Compound; Space group; System; Method; Remark; Result
Sr2Zr3O8; C2/m; Nb on Zr's site; ML-DD-RSH-CAM; further charges may be stable; transition level above valence band (+1/0) 4.98 eV
cubic AuZn(110) deposited on tetragonal InGaSb₂(100) [zincblende (110)]; -; -; ML-r2SCAN+rVV10 with HSE06 band edges; this method failed a lab check; electron barrier -0.04 eV
Zn₂Bi(100); P4/mmm, #123; -; ML-r²SCAN; -; work function 4.22 eV
monolayer WSi2N4 on Zn(10-10); -; -; ML-r2SCAN+rVV10; -; unrelaxed work of separation 0.35 J/m²